ML estimates for known or invented materials

1. In4ZnPd3La2 (P-4m2): ML-r2SCAN plasma frequency 4.4 eV